# Machine-learning estimates for real and hypothetical materials

Crystal; Symmetry; Method; Plasma frequency [eV]
Sr3Ca4LaSn6Ir4; C2/m; ML-r2SCAN; 2.35
orthorhombic Cs2NaCrP4; Fddd, no. 70; ML-r²SCAN+rVV10; 1.14
monoclinic BaCaPd; P21/c, no. 14; ML-r2SCAN; 1.83
La10Cu3As3; P-62m; ML-r2SCAN; 1.85
monoclinic CrAu8Al2; C2/m, no. 12; ML-r2SCAN; 4.99
Ba4Ag3Al; Pmm2; ML-r2SCAN; 2.44
orthorhombic MnMoIr4Rh2; Imm2, no. 44; ML-r2SCAN; 3.87
Y2Pd; Pnma; ML-r2SCAN; 2.28
orthorhombic La3Ag3Fe8; Immm, no. 71; ML-r2SCAN; 2.38
orthorhombic Mg2CuAu8; Immm, no. 71; ML-r2SCAN; 6.39
orthorhombic CaNiGe2; Cmcm, no. 63; ML-r2SCAN; 4.89
monoclinic CaFeAu2Al2; Pm, no. 6; ML-r2SCAN; 2.81
rhombohedral CaLa4Al2; R-3m, no. 166; ML-r2SCAN; 2.29
tetragonal Ca2As; I4/mmm, no. 139; ML-r²SCAN+rVV10; 0.95
Cu3WSe5; P3; ML-r²SCAN+rVV10; 1.41
monoclinic Pd2IrGa4; C2/m, no. 12; ML-r2SCAN; 5.16